Predictions of a model fitted to DFT for materials that may not exist:

We ran ML-r²SCAN on Ru9Ta2Zn (P4/mmm) and found that its Young's modulus E is 320 GPa.
We ran ML-r²SCAN on BrO3Ra2Sb (Immm) and found that its Young's modulus E is 61 GPa.